Learned estimates of DFT results

Within ML-r2SCAN, a Vac_{Ni}⁰ center in NaNiGa₂ (Cmcm, no. 63) (Ni-rich) is found to have a formation enthalpy of 1.01 eV. Within ML-r2SCAN+rVV10, a Vac_{O}⁰ center in NaTlO₂ (R3̄m, no. 166) (O-rich) is found to have a formation enthalpy of 2.44 eV.